Output of a DFT surrogate for real and hypothetical materials

We ran ML-HSE06 on AlGaPb4Br10 (space group Cmcm) and found that its estimated band gap E$_g$ is 3.09 eV.
When Al$_2$O$_2$(O$_2$) (space group Immm) is calculated with ML-r²SCAN (remark: without LO-TO splitting), the highest Γ-point phonon frequency is 1019 cm⁻¹.